Machine-learning estimates, not calculations

| Crystal | Symmetry | System | Method | Result |
|---|---|---|---|---|
| HfO$_{2}$ | Pca2$_{1}$, No. 29 | silicon at the oxygen position paired with barium at the hafnium position | estimated HSE06 | pair binding energy for (Ba$_\text{Hf}$–Si$_\text{O}$) (q = +4) from Ba$_\text{Hf}$ (q = -2) + Si$_\text{O}$ (q = +6) (positive = bound) 3.74 eV |
| α-quartz SiO$_{2}$ | P3$_{2}$21, No. 154 | missing silicon atom paired with antimony at the silicon position | ML-HSE06 | pair binding energy for (Sb$_\text{Si}$–V$_\text{Si}$) (q = 0) from Sb$_\text{Si}$ (q = +1) + V$_\text{Si}$ (q = -1) (positive = bound) 3.4 eV |
| alpha-Al$_{2}$O$_{3}$ | R$\bar{3}$c, No. 167 | potassium interstitial paired with boron at the aluminum position | surrogate HSE06 | pair binding energy for (B$_\text{Al}$–K$_\text{i}$) (q = +2) from B$_\text{Al}$ (q = +1) + K$_\text{i}$ (q = +1) (positive = bound) 0.37 eV |
| zinc-blende GaAs | - | sodium interstitial paired with a gallium interstitial | ML-HSE06 | pair binding energy for (Ga$_\text{i}$–Na$_\text{i}$) (q = 0) from Ga$_\text{i}$ (q = +1) + Na$_\text{i}$ (q = +1) + 2 e⁻ (positive = bound) 0.21 eV |
| hexagonal La$_{2}$O$_{3}$ | - | chromium interstitial paired with lithium at the lanthanum position | ML-predicted HSE06 | pair binding energy for (Li$_\text{La}$–Cr$_\text{i}$) (q = +1) from Li$_\text{La}$ (q = -2) + Cr$_\text{i}$ (q = +3) (positive = bound) 2.14 eV |
| cubic In$_{2}$O$_{3}$ | - | silicon at the oxygen position paired with silicon at the indium position | ML-estimated HSE06 | pair binding energy for (Si$_\text{In}$–Si$_\text{O}$) (q = +1) from Si$_\text{In}$ (q = +1) + Si$_\text{O}$ (q = 0) (positive = bound) 1.59 eV |
| HfZrO$_{4}$ | Pc, No. 7 | phosphorus at the zirconium position paired with sodium at the hafnium position, ordered alloy structure | ML-predicted HSE06 | pair binding energy for Fermi energy at the conduction band edge (positive = bound) -0.75 eV |
| rutile GeO$_{2}$ | - | tin at the germanium position paired with carbon at the oxygen position | ML-HSE06 | pair binding energy for Fermi energy at the conduction band edge (positive = bound) 0.16 eV |
| Si-I | - | manganese interstitial paired with indium on a lattice site | surrogate HSE06 | pair binding energy for Fermi energy at mid-gap (positive = bound) 0.98 eV |
| InGaZnO4 | P2/m | Ca on Zn's site next to Lu on In's site, an ordered alloy | ML-predicted HSE06 | pair binding energy for Fermi energy at the valence band edge (positive = bound) 0.06 eV |
| rock-salt MgO | - | missing magnesium atom paired with tin at the magnesium position | ML-predicted HSE06 | pair binding energy for (Sn$_\text{Mg}$–V$_\text{Mg}$) (q = -2) from Sn$_\text{Mg}$ (q = 0) + V$_\text{Mg}$ (q = -2) (positive = bound) 0.34 eV |
| 4H-SiC | P63mc | interstitial Cr next to interstitial Na | surrogate HSE06 | pair binding energy for neutral pair from neutral constituents (positive = bound) 1.15 eV |